# Approximate values from a learned model for materials that may not exist (not first-principles results)

ML-DFT-r2SCAN gives CrCd6Cu5 (Cmmm) an electronic density of states at the Fermi level N(E_F) of 0.26 per eV per atom. ML-DFT-r2SCAN predicts that NpZn3Pd3Rh3PbF24 (P42nm) (at 300 K) has a thermal-conductivity-weighted median phonon lifetime of 6 ps. ML-r2SCAN+rVV10 gives Cs2SrYbBi2 (P-4m2) a binding energy per atom relative to free atoms (SOC included) of 2.5 eV atom⁻¹. ML-DFT-r2SCAN gives Mn4CuIrAu18 (P-1) a volume magnetization μ_0M of 0.01 T. ML-DFT-HSE06 predicts that K3BeF5 (I4/mcm) has a normal-incidence reflectance below the band gap of 0.026. ML-DFT-r2SCAN gives CuAg5Ga6 (Immm) a reflectivity at 650 nm of 81 %. ML-DFT-r2SCAN gives Hf3Tc4Zn (Im-3m) a 11 component of the elastic stiffness tensor in Voigt notation of 303 GPa. ML-r2SCAN+rVV10 predicts that TiAl(001)/WSe2(0001) has an interface dipole barrier of 0.4 eV.